## LiFeO2 [P63/mmc], at 300 K
ML-r2SCAN+U results
lattice thermal conductivity: 8.8 W/(m K)

## interface of AlxGa1−xN (x = 0.8125) with In0.125Al0.375Ga0.5N, (0001) orientation, at the in-plane lattice constant of AlN
ML-HSE06+SOC results
predicted first layer's gap: 5.23 eV

## TaCu22Ni14C3 [P21/c]
ML-DFT-r2SCAN results
rms Fermi velocity: 2.82 ×10⁵ m/s

## film of LaOCl(001) on BaMg2As2(0001)
ML-r2SCAN+rVV10 results
shortest distance across: 2.58 Å

## LiVCoAl [F-43m]
ML-DFT-r2SCAN results
hydrostatic bulk modulus: 137 GPa

## Nb6AuIn [P4/mmm]
ML-DFT-r2SCAN results
longitudinal sound speed: 4.92 km/s

## film of Sr3P2O8(01-12) on ZnSe2(110)
ML-r2SCAN+rVV10 results
interface dipole: -1.12 eV

## LaYGaAl [P3]
ML-DFT-r2SCAN results
plasmonic quality −ε1/ε2 at 633 nm: 0.09